# Estimates from a network trained on simulations (not first-principles results)

Calculations on B35 CoSn(0001) on an orthorhombic RuGa<sub>2</sub>(010) substrate with ML-r²SCAN+rVV10 (remark: this method failed a lab check) yield a work per unit area to separate the interface into two free surfaces of 3.58 J/m2.